Surrogate-model predictions

According to ML-estimated r2SCAN+rVV10, P-3m1 Sb2Te(0001)/R-3m B(10-11) (remark: this method failed a lab check: work of separation) has a W_sep of 1.8 J/m^2.

At the ML-estimated r2SCAN+rVV10 level, R-3m Ca2Pt3O8(0001)/R-3m B6As(0001) shows a W_sep of 3 J/m^2.

At the ML-estimated r2SCAN+rVV10 level, P2_1/m TiS3(001)/Ibam Ba2ZnAs2(110) shows a W_sep of 0.6 J/m^2.

At the ML-estimated r2SCAN+rVV10 level, C2/m Ga2O3(100)/Pnnm FeAs2(101) shows a W_sep of 0.8 J/m^2.

At the ML-estimated r2SCAN+rVV10 level, Fm-3m Ag(111)/P6_3/mmc Sr(0001) shows a W_sep of 1.7 J/m^2.

According to ML-estimated r2SCAN+rVV10, Pnma MgB4(100)/I4_1/a CaZnF4(112) has a W_sep of 1 J/m^2.

According to ML-estimated r2SCAN+rVV10, P6_3/mmc Sr(10-10)/P6_3/mcm Y5Ge3(0001) has a W_sep of 1.4 J/m^2.

At the ML-estimated r2SCAN+rVV10 level, I4/mmm Pt2Si(101) on C2/m Lu2Si2O7(010) (remark: this method failed a lab check: work of separation) shows a W_sep of 1 J/m^2.